B$_5$C$_2$ [Cc] was studied in ML-r2SCANh, where its static dielectric constant ε$_0$ equals 8.1.
Ba4Al7InS16 [P-1] was studied in ML-r2SCAN and r2SCAN+rVV10, where its static dielectric constant ε$_0$ equals 10.3.